Compound & Space group & System & Method & Remark & Result \\
\hline
melt-quenched amorphous 41Al2O3·29.9B2O3·29.1SiO2 & - & - & ML-r2SCAN meta-GGA & a learned potential made the glass & static relative permittivity ε_r 5.59 \\
melt-quenched amorphous Zr0.7Sr0.3O1.344N0.237 & - & - & ML-r2SCAN+rVV10 & a learned potential made the glass & ΔE_form -3.24 eV atom⁻¹ \\
Ra3Cu2PdS3 & I41md & - & ML-HSE06 hybrid DFT & - & estimated energy band gap 0.90 eV \\
InSe(0001) (P-6m2)/RbErS2(10-11) interface & - & - & ML-r2SCAN+rVV10 & this method failed a lab check & work per unit area to separate the interface into two free surfaces 0.16 J/m2 \\
Ag2CdSnSe3S & Cm, monoclinic & interstitial Cl & an ML model of the study of a defect (r2SCAN+rVV10, against HSE06's band edges) & further charges may be stable & mid-gap defect formation energy in the most favourable chemical-potential limit 1.74 eV \\
(010) YRh2As surface & Pnma, orthorhombic & - & ML-DFT (PBEsol) & - & work function Φ 4.03 eV \\
ThRh4B4 & P42/nmc, tetragonal & - & ML-r2SCAN meta-GGA & - & incompressibility 248 GPa \\
Ag2ScAlO4 & P-3m1, trigonal & neutral Sc vacancy, under scandium-rich conditions & ML-r2SCAN meta-GGA & - & formation energy E_f 12.36 eV \\
K3NaNp2P4Se9 & C2/m, monoclinic & - & ML-r2SCAN+rVV10 & - & estimated energy band gap 1.00 eV \\
(010) BeGa2SiH4 surface & Pc, monoclinic & - & ML-r2SCAN meta-GGA & - & ionization potential (IP) 5.21 eV \\
(10-10) Hf2N2Te surface & P63/mmc, hexagonal & - & ML-r2SCAN meta-GGA & - & specific surface energy 0.89 J/m2 \\
Mg2Ge2AsP3 & P312, trigonal & - & ML-r2SCAN meta-GGA & without LO-TO splitting & ω_max(Γ) 382 1/cm \\
Im-3m Nb(100) on Fm-3m CdO(100) & - & - & ML-r2SCAN+rVV10 & this method failed a lab check & work per unit area to separate the interface into two free surfaces 2.85 J/m2 \\
Sb & I41/amd, tetragonal & Sb vacancy (V_Sb) diffusion, path: the easiest & ML-r2SCAN on a learned potential's paths & - & migration energy barrier 0.31 eV \\
Ir(111) on C-ended MoC(0001) (tungsten carbide structure) & - & - & ML-r2SCAN+rVV10 & this method failed a lab check & reversible work per unit area to separate the interface into two free surfaces 5.78 J/m2 \\
Dy7ScW12O48 & R3, rhombohedral & - & ML-HSE06 hybrid DFT & without LO-TO splitting & ω_max(Γ) 1053 1/cm \\